Properties predicted by machine learning for real and hypothetical materials (not simulated directly):

When Rh2Sb/aluminum phosphide (110) is calculated with ML-r2SCAN with HSE06 band edges (remark: this method failed a lab check), the electron barrier is 0.83 eV. When a Li-for-Cd substitution (LiCd) in Cu2CdSiSeS3 [No. 8] is calculated with ML-r2SCAN with HSE06 band edges (remark: further charges may be stable), the transition level above valence band (0/-1) is 0.11 eV. We ran ML-r2SCAN and r2SCAN+rVV10 on C13H9AgN4O3 [No. 9] and found that its static dielectric constant is 4.68. We ran ML-r²SCAN on a neutral Te vacancy (VTe) in rubidium cerium magnesium telluride (RbCeMgTe3) [No. 63] (Te-rich conditions) and found that its formation energy is 3.65 eV. We ran ML-r²SCAN on the (110) surface of ThCu2Ge2 [C2/m] and found that its work function is 3.78 eV. When a (120)-oriented surface of calcium copper silver nitride (Ca4CuAgN2) [No. 38] is calculated with ML-r²SCAN, the work function is 2.76 eV. We ran ML-r²SCAN on amorphous Y32Al30Hf22Si16 oxide (remark: a learned potential made the glass) and found that its static dielectric constant is 13.1. When Ta(110) on NbO(110) (niobium monoxide structure) is calculated with ML-r2SCAN+rVV10 (remark: this method failed a lab check), the work of separation is 3.87 J/m². When bismuth gallium molybdenum sulfide (Bi8Ga16MoS31) [No. 1] is calculated with ML-r²SCAN, the shear modulus is 18.5 GPa. We ran ML-r2SCAN+rVV10 on a (103)-oriented surface of calcium cobalt hydride (Ca2CoH5) [No. 107] and found that its surface energy is 0.91 J/m². We ran ML-r²SCAN on non-crystalline Ge0.64Mg0.23Sn0.13Ox (remark: a learned potential made the glass) and found that its static dielectric constant is 9.0. We ran ML-r²SCAN on Tm6LaP3S6 [No. 162] and found that its shear modulus is 41.7 GPa. When the (101) surface of As2O3 [P-421c] (from the bulk band edges) is calculated with ML-r²SCAN, the ionization energy is 6.43 eV. We ran ML-r²SCAN on barium calcium ruthenium oxide (Ba3CaRu2O9) [No. 8] and found that its predicted band gap is 1.27 eV. We ran ML-r2SCAN+rVV10 with HSE06 band edges on titanium(0001)/magnesium gallate (001) and found that its electron barrier is 0.66 eV. When P-421m BaTe3(101) on P63/mmc MoTe2(0001) is calculated with ML-r2SCAN+rVV10 with HSE06 band edges, the valence offset (film less substrate) is -0.04 eV.